Surrogate-model predictions

At the surrogate r2SCAN+rVV10 level, Y(0001) on NiSi2(111) (fluorite structure) (remark: this method has passed no lab check, and failed one on pairs that react) shows a work of separation of 3.03 J/m².